Machine-learning estimates, not calculations

According to estimated r2SCAN+rVV10, a film of B2 TlCl (110) on cubic CuI (110) has a work of separation of 0.29 J m-2. According to estimated r2SCAN+rVV10, a film of face-centered cubic Pd (110) on tetragonal TlInSe<sub>2</sub> (211) (remark: this method failed a lab check: work of separation) has a work of separation of 2.03 J m-2. According to estimated r2SCAN+rVV10, a film of cubic V<sub>3</sub>Si (110) on cubic LaSn<sub>3</sub> (100) has a work of separation of 3.13 J m-2. According to estimated r2SCAN+rVV10, a film of cubic LaSn<sub>3</sub> (110) on rhombohedral Ni<sub>3</sub>Se<sub>2</sub> (01-12) has a work of separation of 1.59 J m-2. At the estimated r2SCAN+rVV10 level, a film of tetragonal CoPt (101) on tetragonal Th<sub>2</sub>N<sub>2</sub>Te (101) (remark: this method failed a lab check: work of separation) shows a work of separation of 1.23 J m-2. According to estimated r2SCAN+rVV10, Ce (001) on top of MoSi<sub>2</sub> (101) (remark: this method has passed no lab check, and failed one on pairs that react) has a work of separation of 3.28 J m-2. According to estimated r2SCAN+rVV10, a film of hexagonal Re (10-10) on cubic YIr<sub>2</sub> (111) has a work of separation of 4.67 J m-2. At the estimated r2SCAN+rVV10 level, a film of tetragonal TiAl (001) on tetragonal CuAl<sub>2</sub> (211) shows a work of separation of 4.21 J m-2.